Within ML-HSE06+D3, C8H14N4O4S2Zn (C2/c) is found to have an estimated bandgap of 5.00 eV.
Within ML-evGW0, In3Sc5O12 (Ia-3d) is found to have an estimated bandgap of 4.62 eV.
Within ML-HSE06 hybrid DFT, rhombohedral CsK2ScCl6 (No. 148) is found to have an estimated bandgap of 5.85 eV.
Cs4K2Li6Si3O12 (R3m) was studied in ML-HSE06 hybrid DFT, where its estimated bandgap equals 5.65 eV.
Within ML-HSE06 hybrid DFT, tetragonal PbCu2O2 (No. 141) is found to have an estimated bandgap of 1.88 eV.
Within ML-HSE06 hybrid DFT, hexagonal Ti18Al6Cu4C3O5 (No. 187) is found to have an estimated bandgap of 0.00 eV.
orthorhombic Sr2NiTe (No. 38) was studied in ML-HSE06 hybrid DFT, where its estimated bandgap equals 0.11 eV.
Within an ML model of an optimally tuned hybrid with spin-orbit coupling, monoclinic KSSe2F (No. 11) is found to have an estimated bandgap of 2.76 eV.
Within ML-HSE06 hybrid DFT, orthorhombic CeGdO3 (No. 63) is found to have an estimated bandgap of 2.60 eV.
Within ML-GW (G0W0 from HSE06), tetragonal FrRb3S2 (No. 115) is found to have an estimated bandgap of 3.90 eV.
Mn4TeSe3 (R3m) was studied in ML-HSE06 hybrid DFT, where its estimated bandgap equals 2.21 eV.
ZnAl4Sb4Se (R3m) was studied in ML-DD-r2SCANH with spin-orbit coupling, where its estimated bandgap equals 1.42 eV.
cubic FeGe3PRu3 (No. 216) was studied in ML-GW (G0W0 from HSE06), where its estimated bandgap equals 0.22 eV.
Within ML-HSE06 hybrid DFT, tetragonal Sr2MgTiO5 (No. 123) is found to have an estimated bandgap of 3.33 eV.
Within ML-HSE06 hybrid DFT, triclinic C6H12Li2O12S2 (No. 2) is found to have an estimated bandgap of 4.50 eV.
Cs7Au5H2 (Immm) was studied in ML-HSE06 hybrid DFT, where its estimated bandgap equals 1.92 eV.
CaMnBe3ZnTe6 (Cc) was studied in ML-HSE06 hybrid DFT, where its estimated bandgap equals 2.43 eV.
triclinic Cu7Al2O10 (No. 2) was studied in ML-HSE06 hybrid DFT, where its estimated bandgap equals 2.97 eV.
Within ML-HSE06 hybrid DFT, hexagonal Sc2Sn2N (No. 194) is found to have an estimated bandgap of 0.00 eV.
Within ML-HSE06 hybrid DFT, orthorhombic GeVO4 (No. 65) is found to have an estimated bandgap of 2.69 eV.
monoclinic Cu2CrF7 (No. 15) was studied in ML-HSE06 hybrid DFT, where its estimated bandgap equals 3.92 eV.
Within ML-HSE06 hybrid DFT, monoclinic La6RhP2S3 (No. 12) is found to have an estimated bandgap of 0.00 eV.
Within ML-HSE06 hybrid DFT, Lu2OsIn (P4/mmm) is found to have an estimated bandgap of 0.00 eV.
triclinic Na8Sr6La3Ag5F34 (No. 2) was studied in ML-HSE06 hybrid DFT, where its estimated bandgap equals 4.57 eV.
Cs2Ba(IrO3)2 (R-3m) was studied in ML-GW (G0W0 from r2SCAN), where its estimated bandgap equals 1.57 eV.
Within ML-HSE06 hybrid DFT, Cs3ICl2 (P-3m1) is found to have an estimated bandgap of 5.10 eV.
Within ML-HSE06 hybrid DFT, orthorhombic Ag2CrSe2F (No. 59) is found to have an estimated bandgap of 0.65 eV.
triclinic RhNb9Se20 (No. 2) was studied in ML-HSE06 hybrid DFT, where its estimated bandgap equals 0.00 eV.
orthorhombic K3GdI4Br2 (No. 26) was studied in ML-HSE06 hybrid DFT, where its estimated bandgap equals 4.14 eV.
Within ML-HSE06 hybrid DFT, triclinic CaSe2O6·6H2O (No. 2) is found to have an estimated bandgap of 6.22 eV.
Within ML-DD-RSH-CAM with spin-orbit coupling, tetragonal AgSbTeO6 (No. 115) is found to have an estimated bandgap of 2.95 eV.
cubic Cs2Ta3ReO12 (No. 212) was studied in ML-GW (G0W0 from r2SCAN), where its estimated bandgap equals 4.07 eV.